Surrogate-model predictions

2H-WSe2, Cr–Re defect pair (Cr_i–Re_W) by surrogate HSE → binding energy (Re_W× + Cr_i• → (Re_W–Cr_i)•, positive if bound) 0.74 eV
zinc-blende ZnTe, diffusion of interstitial Nb, neutral by ML-r²SCAN → migration barrier 1.3 eV
InGaZnO4 (P2/m), Sn–Ca defect pair (Sn_Zn–Ca_In), ordered alloy structure by ML-estimated HSE → binding energy (Ca_In′ + Sn_Zn•• → (Ca_In–Sn_Zn)•, positive if bound) 0.67 eV
zinc-blende GaAs, diffusion of interstitial F, +1 charge state by ML-predicted HSE → migration barrier 1.7 eV
4H-SiC, As–Al defect pair (As_C–Al_Si) by ML-estimated HSE → binding energy (Fermi energy at the conduction band edge, positive if bound) 0.53 eV
theta-Al2O3, La–Hf defect pair (La_Al–Hf_Al) by ML-HSE → binding energy (Hf_Al′ + La_Al× → (Hf_Al–La_Al)′, positive if bound) 0.56 eV
wurtzite BeO, diffusion of interstitial Fe, +3 charge state by ML-estimated r²SCAN → migration barrier 1.61 eV
bixbyite In2O3 (Ia-3), I on O's site next to interstitial C by surrogate HSE (remark: shallow levels aren't counted) → transition level ε(+3/+5) measured down from the CBM 1.21 eV
hexagonal La2O3 (P-3m1), N–Ge defect pair (N_i–Ge_La) by ML-estimated HSE (remark: shallow levels aren't counted) → transition level ε(+4/+5) measured from the VBM 0.44 eV
monoclinic HfO2 (P21/c), F on O's site next to interstitial Li by surrogate HSE → binding energy (neutral pair from neutral constituents, positive if bound) 0.73 eV
c-BAs, Sn–Sb defect pair (Sn_B–Sb_B) by surrogate HSE (remark: shallow levels aren't counted) → transition level ε(+1/+2) measured from the VBM 0.93 eV
zinc-blende GaSb, V_Ga-mediated Si_Ga diffusion, -1 charge state by surrogate r²SCAN → migration barrier 1.72 eV
monoclinic ZrO2 (P21/c), As on Zr's site next to Hf on Zr's site by ML-predicted HSE (remark: shallow levels aren't counted) → transition level ε(−3/−1) measured from the VBM 4.6 eV
wurtzite ZnO, V_Zn-mediated As_Zn diffusion, +1 charge state by estimated r²SCAN → migration barrier 2.25 eV
quartz (SiO2) (P3221), Re–F defect pair (Re_Si–F_O) by estimated HSE → binding energy (F_O× + Re_Si× → (F_O–Re_Si)×, positive if bound) 2.33 eV
B1 MgO, Be–Nb defect pair (Be_i–Nb_Mg) by ML-predicted HSE (remark: shallow levels aren't counted) → transition level ε(+3/+4) measured from the VBM 2.86 eV
rutile TiO2, diffusion of interstitial Pd, neutral by surrogate r²SCAN → migration barrier 0.73 eV
HfZrO4 (Pc), Cu–Mg defect pair (Cu_i–Mg_Hf), ordered alloy structure by ML-HSE (remark: shallow levels aren't counted) → transition level ε(−1/0) measured from the VBM 2.96 eV
zinc-blende SiGe (F-43m), P–Ga defect pair (P_Si–Ga_Ge), ordered alloy structure by ML-estimated HSE → binding energy (Fermi energy at mid-gap, positive if bound) 0.63 eV
zinc-blende ZnS (F-43m), C on Zn's site next to interstitial Cl by surrogate HSE → binding energy (C_Zn× + Cl_i′ → (C_Zn–Cl_i)′, positive if bound) 1.02 eV
wurtzite GaN (P63mc), Sr–As defect pair (Sr_Ga–As_N) by estimated HSE (remark: shallow levels aren't counted) → transition level ε(−1/0) measured from the VBM 1.3 eV
w-AlN, Fe–C defect pair (Fe_Al–C_N) by ML-estimated HSE → binding energy (neutral pair from neutral constituents, positive if bound) 0.88 eV
beta-Si3N4, Li–Al defect pair (Li_i–Al_Si) by ML-estimated HSE (remark: shallow levels aren't counted) → transition level ε(−2/0) measured from the VBM 5.25 eV
bixbyite Sc2O3, Fe–Ti defect pair (Fe_i–Ti_Sc) by ML-HSE (remark: shallow levels aren't counted) → transition level ε(+1/+2) measured from the VBM 3.45 eV